Predictions of a model fitted to DFT for real and hypothetical materials

Crystal	Method	Remark	Contact angle [degrees]
TiAl(101) on LaScO3(010) (orthorhombic perovskite structure)	ML-r2SCAN+rVV10	this method failed a lab check	97
Ti-ended Ti2AlN(0001) with a Co(0001) overlayer	ML-r2SCAN+rVV10	this method failed a lab check	7
Pt3Sn(111) on ScN(001) (rock salt structure)	ML-r2SCAN+rVV10	this method failed a lab check	91
TaSi2(11−21) with a Ta(110) overlayer	ML-r2SCAN+rVV10	this method failed a lab check	54